{"formula": "(112)-oriented Pd2TaGa surface", "sg": "I4/mmm", "xc": "ML-r²SCAN", "r²SCAN ΔE_ads(N) [eV]": -1.51}
{"formula": "Sc6In2C", "sg": "Fm-3m", "case": "(210) surface", "xc": "ML-RPBE", "Ead of H using RPBE [eV]": -1.02}
{"formula": "(001)-oriented K3In4Ga8Ni6 surface", "sg": "Cm", "xc": "an ML model of the study of adsorption in HSE06+D4 (starting from r2SCAN's structures)", "CH3 adsorption energy (HSE06+D4) [eV]": 0.63}
{"formula": "(011)-oriented Tb3Y9Si4 surface", "sg": "Pm", "xc": "an ML model of the study of adsorption in HSE06 (starting from r2SCAN+rVV10's structures)", "energy of adsorption of CO from the Heyd–Scuseria–Ernzerhof (HSE06) functional [eV]": -3.23}